Machine-learning estimates for known or invented materials (not simulated directly)

[ML-DFT-r2SCAN] glassy SiO2–Nb2O5–ZnO (67.4 mol% SiO2, 12.4 mol% Nb2O5, 20.2 mol% ZnO) (remark: a learned potential made the glass): zero-frequency dielectric constant = 7.07
[ML-DFT-r2SCAN] amorphous Ta77Si15Hf4La4 oxide (remark: a learned potential made the glass): zero-frequency dielectric constant = 15.5